At the ML-r2SCAN with HSE06 band edges level, a samarium contact on Ga2AsSb(110) (remark: this method failed a lab check; 4f levels left out) shows an Ec − EF at the interface of 0.1 eV.